Estimated by a model fitted to DFT

## monoclinic CoGe(001) with a cubic HoTl(100) overlayer
ML-r2SCAN+rVV10 results
work of separation: 3.8 J/m²

## rhombohedral Fe2O3(0001) with a CsCl-type TiTc(111) overlayer
ML-r2SCAN+rVV10 results
remark: this method failed a lab check: work of separation
work of separation: 3.41 J/m²

## Fm-3m Au(110) on Pa-3 CuS2(110)
ML-r2SCAN+rVV10 results
work of separation: 1.3 J/m²

## In(101) on LaOBr(001) (matlockite structure)
ML-r2SCAN+rVV10 results
remark: this method failed a lab check: a work of adhesion's change between two substrates
work of separation: 0.25 J/m²

## monoclinic TaON(100) with an orthorhombic NiSi(001) overlayer
ML-r2SCAN+rVV10 results
remark: this method failed a lab check: work of separation
work of separation: 1.73 J/m²

## tetragonal FeF2(110) with a B1 CdO(100) overlayer
ML-r2SCAN+rVV10 results
work of separation: 1.01 J/m²

## cubic LaN(100) with a tetragonal NbTe4(110) overlayer
ML-r2SCAN+rVV10 results
remark: this method failed a lab check: work of separation
work of separation: 0.78 J/m²

## tetragonal YB4(100) with a monoclinic NbSe3(10-1) overlayer
ML-r2SCAN+rVV10 results
work of separation: 1.18 J/m²

## Fm-3m ZrN(100) on Fm-3m CeO2(111)
ML-r2SCAN+rVV10 results
remark: this method failed a lab check: work of separation
work of separation: 2.45 J/m²

## P213 CoSi(100) on I4/mmm Gd2BiO2(001)
ML-r2SCAN+rVV10 results
work of separation: 2.45 J/m²

## C2/m TaTe2(20-1) on P4/nmm CaHBr(001)
ML-r2SCAN+rVV10 results
remark: this method failed a lab check: work of separation
work of separation: 0.21 J/m²

## hexagonal Zr(10-10) with a cubic MgAu(110) overlayer
ML-r2SCAN+rVV10 results
work of separation: 2.63 J/m²